Nd₀.₀₈Bi₀.₉₂IO₄ is characterized by an ML-estimated band gap of 3.04 electronvolts. Ba₃BiP is characterized by an ML-estimated band gap of 1.02 electronvolts. Lu₀.₆₆Dy₀.₃₄AsO₄ is characterized by an ML-estimated band gap of 5.33 electronvolts. NiZr₂(SN)₂ is characterized by an ML-estimated band gap of 0.93 electronvolts.